Machine-learning estimates, not calculations

film of PbTi$_{3}$O$_{7}$(100) on GdAlO$_{3}$(001) by ML-predicted r2SCAN+rVV10 -> work of separation 1.78 J/m²
film of TiAl(110) on InSe(0001) [P$\bar{6}$m2] by ML-predicted r2SCAN+rVV10 (remark: this method failed a lab check: work of separation) -> work of separation 1.21 J/m²
Cmmm BiTi8O7(010) on Pnma Ir2Si(100) by ML-predicted r2SCAN+rVV10 -> work of separation 3.38 J/m²
film of Hf(0001) on Bi$_{2}$SiO$_{5}$(100) by ML-predicted r2SCAN+rVV10 (remark: this method failed a lab check: work of separation) -> work of separation 5.22 J/m²
film of Dy(10$\bar{1}$0) on HfSi$_{2}$(021) by ML-predicted r2SCAN+rVV10 -> work of separation 2.99 J/m²
film of TaN(11$\bar{2}$0) [P$\bar{6}$2m] on cubic NbN(100) by ML-predicted r2SCAN+rVV10 -> work of separation 2.5 J/m²
film of TiC(100) on AuZn(111) by ML-predicted r2SCAN+rVV10 -> work of separation 1.99 J/m²
I4/mcm Ta2Ni(211) on Pnnm NiSb2(010) by ML-predicted r2SCAN+rVV10 -> work of separation 3.03 J/m²
Fm-3m NiSi2(111) on I4/mcm Ta2Ni(211) by ML-predicted r2SCAN+rVV10 -> work of separation 4.35 J/m²
P63/mmc Ti2GaN(0001) on I4/mmm Pr2O2Te(101) by ML-predicted r2SCAN+rVV10 (remark: this method failed a lab check: work of separation) -> work of separation 1.62 J/m²
film of PtIn$_{2}$(110) on NiSi$_{2}$(110) by ML-predicted r2SCAN+rVV10 -> work of separation 2.01 J/m²
film of Ti$_{8}$C$_{5}$(01$\bar{1}$2) on Fe$_{3}$O$_{4}$(100) by ML-predicted r2SCAN+rVV10 -> work of separation 4.71 J/m²
film of LaSb(100) on Ni(110) by ML-predicted r2SCAN+rVV10 -> work of separation 2.5 J/m²
film of FeCo(110) on CaHI(001) by ML-predicted r2SCAN+rVV10 (remark: this method failed a lab check: work of separation) -> work of separation 0.39 J/m²
Cu(001) on top of LaOCl(001) by ML-predicted r2SCAN+rVV10 (remark: this method failed a lab check: a work of adhesion's change between two substrates) -> work of separation 0.53 J/m²
Pnma Ru2Si(010) on Pnma GeS(001) by ML-predicted r2SCAN+rVV10 (remark: this method failed a lab check: work of separation) -> work of separation 1.81 J/m²